Surrogate-model predictions

P-6m2 TaN(10-10) on P6/mmm MgB2(10-11) | ML-predicted r2SCAN+rVV10 | work of separation W_sep 2.4 J m⁻²
BaZnOS (011) on a MgTe (11-20) substrate | ML-predicted r2SCAN+rVV10 | work of separation W_sep 0.5 J m⁻²
film of RuAl (110) on X1 oxyorthosilicate-type La2SiO5 (100) | ML-predicted r2SCAN+rVV10 (remark: this method failed a lab check: a work of adhesion's change between two substrates) | work of separation W_sep 1.1 J m⁻²
ZrPtGe (001) on a LaSF (001) substrate | ML-predicted r2SCAN+rVV10 (remark: this method failed a lab check: work of separation) | work of separation W_sep 1.3 J m⁻²
KCl (110) on a Cu2SnS3 (010) substrate | ML-predicted r2SCAN+rVV10 | work of separation W_sep 0.4 J m⁻²
Fm-3m Al(100) on Fm-3m Pt(100) | ML-predicted r2SCAN+rVV10 | work of separation W_sep 6.1 J m⁻²
MnGa (001) on a CoSi2 (111) substrate | ML-predicted r2SCAN+rVV10 | work of separation W_sep 3.6 J m⁻²
Er (0001) on a SrO (100) substrate | ML-predicted r2SCAN+rVV10 (remark: this method failed a lab check: work of separation) | work of separation W_sep 1.2 J m⁻²
β-Co (100) on a Pb (111) substrate | ML-predicted r2SCAN+rVV10 | work of separation W_sep 2.6 J m⁻²
P4/mmm BaNb4O6(001) on Ima2 Sr2In2O5(100) | ML-predicted r2SCAN+rVV10 (remark: this method failed a lab check: work of separation) | work of separation W_sep 2.2 J m⁻²
Co2FeAl (110) on a KHoS2 (10-14) substrate | ML-predicted r2SCAN+rVV10 (remark: this method failed a lab check: work of separation) | work of separation W_sep 1.3 J m⁻²
ZrSiSe (001) on a Ni2Si (100) substrate | ML-predicted r2SCAN+rVV10 | work of separation W_sep 1.4 J m⁻²
α-W (111) on a TaNi2 (110) substrate | ML-predicted r2SCAN+rVV10 | work of separation W_sep 5.4 J m⁻²
Im-3m Cs(111) on Fm-3m PbF2(111) | ML-predicted r2SCAN+rVV10 (remark: this method failed a lab check: work of separation) | work of separation W_sep 0.5 J m⁻²
I4/mmm Y2BiO2(101) on Fm-3m Rh(110) | ML-predicted r2SCAN+rVV10 | work of separation W_sep 2.5 J m⁻²
Pt(001) on ZrSi2(001) (C49 structure) | ML-predicted r2SCAN+rVV10 (remark: this method has passed no lab check, and failed one on pairs that react) | work of separation W_sep 4.9 J m⁻²
NbIr3 (111) on a ZnSiO3 (100) substrate | ML-predicted r2SCAN+rVV10 (remark: this method failed a lab check: work of separation) | work of separation W_sep 2.1 J m⁻²
YGa2 (0001) on a Ti8C5 (0001) substrate | ML-predicted r2SCAN+rVV10 | work of separation W_sep 3.9 J m⁻²
Os (10-10) on a KAgO (110) substrate | ML-predicted r2SCAN+rVV10 (remark: this method failed a lab check: work of separation) | work of separation W_sep 0.9 J m⁻²
TiTc (110) on a rhombohedral LaAlO3 (11-20) substrate | ML-predicted r2SCAN+rVV10 (remark: this method failed a lab check: work of separation) | work of separation W_sep 2.1 J m⁻²
TaN (11-20) [P-62m] on a PdCoO2 (01-12) substrate | ML-predicted r2SCAN+rVV10 | work of separation W_sep 2.4 J m⁻²
I41/amd YSi2(101) on Fm-3m Cu(110) | ML-predicted r2SCAN+rVV10 | work of separation W_sep 2.8 J m⁻²
cubic La (100) on a TbZn (100) substrate | ML-predicted r2SCAN+rVV10 | work of separation W_sep 2.2 J m⁻²
CaAg (001) on a Pt (100) substrate | ML-predicted r2SCAN+rVV10 | work of separation W_sep 3.7 J m⁻²